Estimated by a model fitted to DFT

[surrogate r²SCAN+rVV10] Fm-3m HgPo(110) on R-3c NdAlO3(10-14) (remark: this method failed a lab check: work of separation): work per unit area to separate the interface into two free surfaces = 0.7 J m⁻²
[surrogate r²SCAN+rVV10] Li(110) on V2C(111) (ζ-Fe2N structure) (remark: this method has passed no lab check, and failed one on pairs that react): reversible work per unit area to separate the interface into two free surfaces = 2.2 J m⁻²
[surrogate r²SCAN+rVV10] C2/m CoGe(001) on Fm-3m HoS(100): work per unit area to separate the interface into two free surfaces = 2.3 J m⁻²
[surrogate r²SCAN+rVV10] interface between Re (0001) and FeB-structured TiSi (210) (remark: this method has passed no lab check, and failed one on pairs that react): reversible work per unit area to separate the interface into two free surfaces = 4.2 J m⁻²
[surrogate r²SCAN+rVV10] tetragonal TaNi₂ (001) on top of tetragonal Ta₃B₂ (110): work per unit area to separate the interface into two free surfaces = 5 J m⁻²
[surrogate r²SCAN+rVV10] interface between Zr (0001) and N-ended ε-Fe2N-structured Ta₂N (0001) (remark: this method has passed no lab check, and failed one on pairs that react): reversible work per unit area to separate the interface into two free surfaces = 4.6 J m⁻²
[surrogate r²SCAN+rVV10] interface between TiN (001) and B-ended aluminium diboride-structured NbB₂ (0001) (remark: this method has passed no lab check, and failed one on pairs that react): reversible work per unit area to separate the interface into two free surfaces = 2.1 J m⁻²
[surrogate r²SCAN+rVV10] trigonal MgI₂ (01-11) on top of trigonal CaZn₂As₂ (10-11): work per unit area to separate the interface into two free surfaces = 0.5 J m⁻²
[surrogate r²SCAN+rVV10] P63/mmc Ti3SiC2(0001) on Cmcm HfGe2(010): work per unit area to separate the interface into two free surfaces = 4.6 J m⁻²
[surrogate r²SCAN+rVV10] cubic RhSi (110) on top of tetragonal MnIr (101): work per unit area to separate the interface into two free surfaces = 3.5 J m⁻²
[surrogate r²SCAN+rVV10] interface between RuAl (110) and molybdenum disilicide-structured WSi₂ (110) (remark: this method has passed no lab check, and failed one on pairs that react): reversible work per unit area to separate the interface into two free surfaces = 4.6 J m⁻²
[surrogate r²SCAN+rVV10] interface between Ba (110) and rutile-structured IrO₂ (100) (remark: this method has passed no lab check, and failed one on pairs that react): reversible work per unit area to separate the interface into two free surfaces = 3.5 J m⁻²
[surrogate r²SCAN+rVV10] cubic Cu₃Au (100) on top of cubic TiRu (111): work per unit area to separate the interface into two free surfaces = 3.9 J m⁻²
[surrogate r²SCAN+rVV10] cubic ZrRu (100) on top of cubic ScS (100): work per unit area to separate the interface into two free surfaces = 2.7 J m⁻²
[surrogate r²SCAN+rVV10] orthorhombic Li₂PdO₂ (001) on top of tetragonal K₂PtCl₄ (201): work per unit area to separate the interface into two free surfaces = 0.3 J m⁻²
[surrogate r²SCAN+rVV10] tetragonal Hf₂Si (001) on top of orthorhombic AuSn₄ (010): work per unit area to separate the interface into two free surfaces = 3.2 J m⁻²